# A fitted model's guesses for materials that may not exist (not simulated directly)

ML-r2SCAN+rVV10 with HSE06 band edges gives Cu3Au (111) deposited on HfSiO4 (100) (zircon type) an electron barrier of 2.8 eV. ML-r2SCAN+rVV10 with HSE06 band edges gives a Zn antisite on the Mg site (Zn_Mg) in MgHgZn2Se4 (space group I-42m) (in the growth limit that most favours this defect) (remark: further charges may be stable) a formation energy with Fermi level in mid gap of -0.1 eV. ML-r2SCAN+rVV10 gives W and S on each other's sites in NbWS4 (space group Pm) (charge: 0) an energy to exchange two nearby atoms of 8.0 eV. ML-RPBE predicts that a (102)-oriented surface of Ca3La3Si4 (space group Amm2) has an adsorption energy of H by RPBE of -0.8 eV. ML-r2SCAN meta-GGA gives Ba3Pd3Al (space group Cmcm) an energy of formation of -0.6 eV/atom. an ML model of the study of adsorption in HSE06+D4 (starting from r2SCAN+rVV10's structures) predicts that a (031)-oriented surface of K2PtSeS (space group Imm2) has an adsorption energy of CO by HSE06+D4 of -1.1 eV. ML-r2SCAN meta-GGA gives Ti4CP2N (space group R3) a predicted band gap of 0.0 eV. ML-r2SCAN with HSE06 band edges gives Ge incorporated on the As sublattice (Ge_As) in ordered In0.5Ga0.5As (space group P-4m2) (in the growth limit that most favours this defect) (remark: further charges may be stable) a formation energy with Fermi level in mid gap of 0.6 eV.